ML-DFT-r2SCAN gives La6Y3Nb3Ga3Cu11 (R3m) an imaginary part of the dielectric constant due to interband transitions at 2 eV of 20. ML-DFT-r2SCAN gives Mg<sub>8</sub>Sc<sub>2</sub>BePd<sub>8</sub>Rh (Immm) a resistivity–mean free path product along the best axis of 12 ×10⁻¹⁶ Ω m². ML-DFT-r2SCAN predicts that MgGa<sub>8</sub>Al<sub>6</sub> (P-3) has a calculated density of 4.5 g cm⁻³. ML-PBEsol+U gives SrLa2IrO6 (P21/c) a highest polar LO phonon frequency of 617 cm^-1. ML-DFT-r2SCAN gives NaTaFe (I4/mmm) a net spin moment of 0.00 Bohr magnetons per atom. ML-r2SCAN+rVV10 shifted to the HSE06 gap gives C<sub>2</sub>H<sub>6</sub>N<sub>3</sub>O<sub>4</sub>PS (Cc) a predicted energy difference ΔE (absorption onset minus band gap) of 0.05 eV. ML-r2SCAN shifted to the HSE06 gap gives Zn3PuRe2N8 (P-3m1) a refractive-index anisotropy at 589 nm of 0.3. ML-DFT-r2SCAN gives Hf<sub>5</sub>Ru<sub>6</sub>Ag (Immm) a reflectance (λ = 650 nm) of 51 %. ML-r2SCAN+rVV10 gives CuZn (110) on top of LiYF<sub>4</sub> (112) (remark: this method failed a lab check) a θ<sub>c</sub> of 140 deg. ML-r2SCAN+rVV10 gives amorphous Si<sub>0.74</sub>B<sub>0.14</sub>Y<sub>0.12</sub>O<sub>0.4</sub>N<sub>0.98</sub> (remark: a learned potential made the glass) an average bond distance of 1.81 angstrom. ML-DFT-r2SCAN gives HfCu<sub>3</sub>Mg<sub>3</sub> (Pmmn) an ε<sub>1</sub> at 633 nm of -9. ML-DFT-r2SCAN gives Tb2Co7B3 (I4/mmm) (remark: 4f moments left out) a max. atomic-sphere spin moment m<sub>s</sub> of 1.6 μ_B.